Estimates for ideal, clean interfaces

NbIr3 (111) on Ti2AlC (0001) | ML-estimated r2SCAN+rVV10 | work of separation: 5.59 J/m²
Sc(0001) on MoB2(01−12) (rhombohedral MoB2 structure) | ML-estimated r2SCAN+rVV10 (remark: this method has passed no lab check, and failed one on pairs that react) | work of separation: 4.16 J/m²
Ni2In3 (0001) on Ag5SbS4 (110) | ML-estimated r2SCAN+rVV10 (remark: this method failed a lab check: work of separation) | work of separation: 1.31 J/m²
Ti5Te4 (110) on MgS (100) | ML-estimated r2SCAN+rVV10 (remark: this method failed a lab check: work of separation) | work of separation: 0.48 J/m²
LaSb (100) on Ba3In2O6 (001) | ML-estimated r2SCAN+rVV10 (remark: this method failed a lab check: work of separation) | work of separation: 0.85 J/m²
Ho (10-11) on ScPt (110) | ML-estimated r2SCAN+rVV10 | work of separation: 2.61 J/m²
Ag3Sn (100) on Cu6Sn5 (001) | ML-estimated r2SCAN+rVV10 | work of separation: 1.68 J/m²
ErMg (100) on Rb2HgO2 (001) | ML-estimated r2SCAN+rVV10 (remark: this method failed a lab check: work of separation) | work of separation: 1.07 J/m²
PdCoO2 (01-12) on Sb (0001) | ML-estimated r2SCAN+rVV10 | work of separation: 0.84 J/m²
Ti (10-11) on Pb (110) | ML-estimated r2SCAN+rVV10 | work of separation: 2.32 J/m²
SrS (100) on cubic HfO2 (111) | ML-estimated r2SCAN+rVV10 | work of separation: 0.61 J/m²
Th (111) on CuS (0001) | ML-estimated r2SCAN+rVV10 | work of separation: 4.23 J/m²
HoS (100) on SnF3 (100) | ML-estimated r2SCAN+rVV10 (remark: this method failed a lab check: work of separation) | work of separation: 1.73 J/m²
Au(001) on WSi2(110) (molybdenum disilicide structure) | ML-estimated r2SCAN+rVV10 (remark: this method has passed no lab check, and failed one on pairs that react) | work of separation: 2.68 J/m²
CuAl2 (110) on LaGa2 (0001) | ML-estimated r2SCAN+rVV10 | work of separation: 2.27 J/m²
ErSb (100) on Pd3S (110) | ML-estimated r2SCAN+rVV10 | work of separation: 2.24 J/m²